Estimated by a model fitted to DFT

Nb3Te4(10-10)/Ta2N(11-2-1) by ML-r2SCAN+rVV10 → work of separation 1.9 J/m²